Estimates, from a fitted model

As2Ni2S7 datasheet
ML-estimated volume per atom (typ.): 19.20 Å³/atom
Zr0.06Ta0.94B1.92 (P6/mmm): ML-estimated thermal expansion coefficient α = 12.6 10⁻⁶/K
props['TaLu3O7']['ML-estimated Poisson's ratio'] = '0.25'
Moreover, RuYGe has an ML-estimated highest zone-center phonon frequency of 221 cm⁻¹.
The room-temperature ML-estimated formation energy of Co3Te is -0.10 eV/atom.
Keep in mind that the ML-estimated ΔH_f of MoMgGe2 is -0.01 eV/atom.
Does anyone have the ML-estimated fundamental gap of RbBa0.7Sr0.3CO3F handy?
It's 6.0 eV.
The tabulated ML-estimated E_g of Ga6.94In0.06Te10 is 1.3 eV.